Estimates, from a fitted model

Columns: ML-estimated refractive index; ML-estimated atomic volume [Å³]
Ag2NaH5C6O7 is 1.7, 10.99
Fe2 O12 Rb2 S3 is 1.6, 14.05
LiCoGa0.75Fe0.25F6 is 1.5, 11.18
Ag1 Sc1 Se2 is 3.2, 22.1
Br2 Cd1 H6 N2 is 1.7, 13.57
Nb0.48Ta0.52BO4 is 2.2, 8.93
C1 K3 Mn1 O7 P1 is 1.6, 14.38
CSN is 1.9, 17.87
Er1 Fe1 O4 Pb1 is 2.4, 13.66
Fe0.8Co0.2H2SO5 is 1.6, 10.15
C1 Cu1 Nd2 O10 Zr2 is 2.0, 12.69
Mn0.99Ge0.01Cl2 (space group R-3m) is 1.7, 23.4
Ba1 Cr2 K2 O8 is 1.8, 15.71
Br3 Cu1 Rb1 is 1.9, 29.4
Ca0.31Mn0.038Sr0.342Ba0.31F2 is 1.4, 15.89
Ca3Fe2O6 is 2.1, 12.43